Formula & Symmetry & Method & ρ × λ (best axis) [×10⁻¹⁶ Ω m²] \\
\hline
monoclinic Ni$_{7}$Ce$_{3}$Ge$_{4}$ & C2/m & ML-r²SCAN & 18.7 \\
Ba3AlHf2O9 & P-3m1 & ML-r²SCAN & 39.6 \\
orthorhombic AgBaTe$_{2}$Si & Fmmm & ML-r²SCAN & 26.8 \\
monoclinic Sn$_{4}$PTe$_{2}$Se & P2/m & ML-r2SCAN+rVV10 & 19.3 \\
tetragonal PdMnY$_{2}$O & P4/mmm & ML-r²SCAN & 14.8 \\
hexagonal Sr$_{2}$I$_{3}$Bi$_{3}$ & P-62m & ML-r2SCAN+rVV10 & 45.0 \\
orthorhombic ordered In$_{0.5}$Ga$_{0.5}$Sn$_{2}$ & Immm & ML-r²SCAN & 8.2 \\
tetragonal GaScCa$_{2}$O & P4/mmm & ML-r²SCAN & 115 \\
VSiB6 & P4/mmm & ML-r²SCAN & 18.0 \\
hexagonal HfNi$_{2}$Ge & P6$_{3}$/mmc & ML-r²SCAN & 9.8 \\
orthorhombic Zn$_{4}$Au$_{2}$Rh & Cmmm & ML-r²SCAN & 10.5 \\
monoclinic Tl$_{3}$Ti$_{7}$ & C2/m & ML-r²SCAN & 29.7 \\
orthorhombic CoFeO$_{2}$ & Pmc2$_{1}$ & ML-r²SCAN & 103 \\
monoclinic Nb$_{2}$Y$_{4}$Si$_{3}$C$_{3}$ & C2/c & ML-r²SCAN & 23.4 \\
Zr2MnNiSi4 & Amm2 & ML-r²SCAN & 28.4 \\
MoRh2Pt2 & C2/m & ML-r²SCAN & 7.5 \\
tetragonal AgPt$_{5}$Pd$_{4}$ & P4/mmm & ML-r²SCAN & 5.50 \\
HfNiSb & P-6m2 & ML-r²SCAN & 11.3 \\
hexagonal PdCoSc & P-62m & ML-r²SCAN & 18.0 \\
monoclinic Y$_{5}$LaAs$_{6}$ & C2/m & ML-r²SCAN & 124 \\
trigonal Pt$_{6}$FeMn$_{3}$Mg$_{2}$ & P-3m1 & ML-r²SCAN & 14.4 \\
orthorhombic ReMo$_{2}$B$_{6}$ & Pbam & ML-r²SCAN & 11.8 \\
monoclinic Rh$_{2}$Fe$_{2}$Al & C2/c & ML-r²SCAN & 13.2 \\
LaNiPd & Imma & ML-r²SCAN & 19.6 \\